Compound  Space group  System  Theory  Remark  Result
P6/mmm LaZn5(0001) on P-6m2 GaSe(0001)  -  -  ML-r2SCAN+rVV10 with HSE06 band edges  this method failed a lab check  electron barrier 0.44 eV
PaTaC₂  R-3m, #166  C_Ta + Ta_C antisite pair, charge: 0  ML-r2SCAN meta-GGA  -  energy to exchange two nearby atoms 12.47 eV
rock salt-type VC (110) with a Fe (110) overlayer  -  -  ML-r2SCAN+rVV10  this method failed a lab check  work of separation 5.05 J/m²
LaAu₆In₅  C2/m, #12  -  ML-r2SCAN meta-GGA  -  plasma frequency 4.57 eV
Gd6U5N16  P42/ncm  -  ML-r2SCAN meta-GGA  -  electronic permittivity 9.8
Nb₂MoO₆  P4₂/n, #86  -  ML-r2SCAN meta-GGA  -  bulk modulus 202 GPa
amorphous Ga56Zn44 oxide  -  -  ML-r2SCAN+rVV10  a learned potential made the glass  density 5.29 g/cm³
EuNb₂Cu₈W₂O₁₆  P2₁/c, #14  -  ML-r2SCANh  -  formation energy -1.81 eV per atom
tetragonal Sr₂Nb₅O₉ (001)/orthorhombic SrZrO₃ (010) interface  -  -  ML-r2SCAN+rVV10 with HSE06 band edges  this method failed a lab check  electron barrier 1.19 eV
a-In₁₅Te₇₀Sb₁₅  -  -  ML-r2SCAN+rVV10  a learned potential made the glass  Young's modulus 22.3 GPa
LiGdF₄  I4₁/a, #88  -  ML-HSE06 hybrid DFT  -  electronic permittivity 2.23
C2/m ZnV2O6(001) on R-3c InBO3(10-14)  -  -  ML-r2SCAN+rVV10  this method failed a lab check  work of separation 1.01 J/m²
Ca₂Co₂SiSn (113) surface  P4/nmm, #129  -  ML-r2SCAN meta-GGA  -  surface energy 0.99 J/m²
SrZnAuP  F-43m, #216  -  ML-r2SCAN meta-GGA  -  hole mass 0.221 m_e
TaSbF₁₀  P-1, #2  Ta_Sb + Sb_Ta antisite pair, charge: 0  ML-r2SCAN+rVV10  -  energy to exchange two nearby atoms 0.25 eV
CuNb2O6  P-1  -  ML-r2SCAN, with HSE06's ε∞  -  static dielectric constant 15.1
In₃Bi₂As₄Au₃  C2/m, #12  -  ML-r2SCAN meta-GGA  -  shear modulus 21.4 GPa
NaTbAlH₇  Pban, #50  -  ML-r2SCAN meta-GGA  -  shear modulus 32.7 GPa
Sr5Sc2O9  P321  -  ML-r2SCAN meta-GGA  -  formation energy -3.05 eV per atom
amorphous Si86Al14 oxynitride with 40% N  -  -  ML-r2SCAN meta-GGA  a learned potential made the glass  formation energy -2.09 eV/atom
Ba₃V₄Ag₃  P-1, #2  -  ML-r2SCAN meta-GGA  -  plasma frequency 1.53 eV
amorphous Mg82Si18 oxynitride with 34% N  -  -  ML-r2SCAN meta-GGA  a learned potential made the glass  formation energy -2.13 eV/atom
Hg2SnSiP4  I-4  -  ML-r2SCAN+rVV10  -  bulk modulus 77 GPa
amorphous SiO₂/HfO₂ with a mixed-oxide dipole layer (50% Tb, 50% Zr)  -  -  ML-r2SCAN meta-GGA  a learned potential made the glass; this method failed a lab check; the HfO2 is largely crystalline  threshold shift -0.247 V
a-As₁₁Ga₁₃Te₃₂S₄₄  -  -  ML-HSE06 hybrid DFT  a learned potential made the glass  estimated gap without tail states 1.59 eV
interface of In₀.₆₂₅Ga₀.₃₇₅As with Hg₀.₅₆₂₅Mg₀.₄₃₇₅S, (001) orientation, at the in-plane lattice constant of InP  -  -  ML-HSE06+SOC  this method failed a lab check  electron barrier from the first layer into the second 0.03 eV
tetragonal Hf₃Ge₂ (110)/orthorhombic Sr₂SnS₄ (010) interface  -  -  ML-r2SCAN+rVV10 with HSE06 band edges  this method failed a lab check  electron barrier 0.85 eV
face-centered cubic Pd  -  dilute-limit Sc incorporation  ML-r2SCAN meta-GGA  -  heat of solution from its element -3.69 eV
amorphous 32.5Ta₂O₅–62.3HfO₂–5.3BaO (mol%)  -  -  ML-r2SCAN meta-GGA  a learned potential made the glass  static dielectric constant 18.1
YGa₇N₈  Cm, #8  neutral V(Ga), Ga-rich  ML-r2SCAN meta-GGA  -  formation energy 6.51 eV
Be₃B₇N₇Se₃  P-3, #147  -  ML-G0W0 with spin-orbit coupling  -  estimated band gap 4.08 eV
YIr₄Ga₃  P4/mmm, #123  -  ML-r2SCAN meta-GGA  -  shear modulus 75 GPa